Machine-learning estimates, not calculations

At the ML-r2SCAN+rVV10 level, ruthenium aluminide (110) on Ti-ended pentatitanium trisilicide (0001) (remark: this method has passed no lab check, and failed one on pairs that react) shows a work of separation of 3.68 J/m².